Rough figures, taken from calculations and perturbed at random

{"compound": "monoclinic HfO2", "system": "Ba on Hf's site next to F on O's site", "method": "approximate HSE06", "remark": "the host may rearrange around Ba_Hf–F_O(+2); a lower state of Ba_Hf–F_O(+2) may be missing; the host may rearrange around Ba_Hf–F_O(+1)", "depth of the +2/+1 level below the CBM [eV]": 5.02}